| Crystal | Space group | Method | Remark | Result |
|---|---|---|---|---|
| Ca₂Al₂S₅ | #164 | ML-r2SCAN+rVV10 | - | estimated energy band gap 1.9 eV |
| Sb₃₆S₆₄ glass (at.%) | - | an ML model of a learned potential | - | ρ 3.9 g/cc |
| MgNi3B | Pm-3m | ML-r2SCAN | - | estimated energy band gap 0.0 eV |
| CoP₂Te₂O₁₀ | #140 | ML-r2SCAN+U | - | bulk elastic modulus 78 GPa |
| I4/mmm PbF4(001) on R-3m AgScO2(01-12) | - | ML-r2SCAN+rVV10 with HSE06 band edges | - | ΔE_v (film relative to the substrate) -3.1 eV |
| CoBi₃B₃Ru | #136 | ML-r2SCAN | - | direction-averaged coefficient of linear thermal expansion (CLTE) at 300 K 11 ×10⁻⁶ K⁻¹ |
| Ga₂SeS | #31 | ML-r2SCAN+rVV10 and HSE06 | - | static relative permittivity 9 |
| P₂O₅–SnO₂–B₂O₃ glass (33.1 mol% P₂O₅, 59.2 mol% SnO₂, 7.7 mol% B₂O₃) | - | ML-r2SCAN+rVV10 | a learned potential made the glass | ρ 4.0 g/cc |